Surrogate-model predictions

GaSb(110) covered by c-BN(100) was studied in ML-estimated r²SCAN+rVV10, where its interfacial work of separation equals 0.89 J/m^2.

the interface between Mo(110) and WSi₂(101) (molybdenum disilicide type) was studied in ML-estimated r²SCAN+rVV10 (remark: this method has passed no lab check, and failed one on pairs that react), where its interfacial work of separation equals 4.36 J/m^2.